Machine-learning estimates, not calculations

Q: What does surrogate r2SCAN+rVV10 give for the I4/mcm Ta2Ni(101)/Pnma BaCO3(001) interface (remark: this method failed a lab check: work of separation)?
A: The work of interfacial separation is 1 J m⁻².

Q: What does surrogate r2SCAN+rVV10 give for Os(0001) on ZrO2(210) (polar orthorhombic hafnia structure) (remark: this method failed a lab check: a work of adhesion's change between two substrates)?
A: The work of separation (WoS) is 1.9 J m⁻².